Estimates, from a fitted model

Columns: ML-estimated band gap [eV]; ML-estimated bulk modulus [GPa]
SmZnO2, 3.24 122
SbBr, 1.12 17.0
TiCu2Se3, 0.62 53
YVS0.06Se1.94O8, 2.66 64
Ga0.4Al1.6O3, 7.46 220
Gd2CBr2 (P-3m1), 0.49 35.4
Ga1.14Sb0.86Se0.06, 0.65 56
BeLi2S4Si, 4.42 55
Cs5Na2Li3Ti3S11, 2.80 19.3
Cs2Cd0.23Zn5.77O7, 3.15 90
CsGaSn2S6, 2.83 24.4
RbSi0.15Ge0.85B3O7, 5.75 53
RbNdSnSe4, 1.96 21.2
Gd(AgO)3, 2.17 92
Na4MnIr2Se6, 0.93 39.2
LaHI2, 4.17 25.9
Sr6Sn5O16, 4.15 160
Mg2Ge0.9Si0.1, 0.70 54
CaMn(PO4)2 (No. 12), 2.12 84
Zr0.8Hf0.2GeTe4, 0.49 30.5
Al9LiTe14, 2.05 27.7
Rb2HfCl6, 5.25 14.6
KAlSe2, 3.54 21.9
Tb1.02Sc0.98Se3, 1.19 70
HgAl2SiS6, 3.23 41.3
BeGa2O4, 5.65 210
Hf0.3Zr0.7TiSe4, 0.28 40.0
EuCuPtS3, 1.05 80
SrLi2SnSe4 (R3c), 2.25 31.8
Li2Na2IrO4, 1.05 58
ErBr3O9, 5.08 35.6
La0.7Cr1.3O3, 2.71 163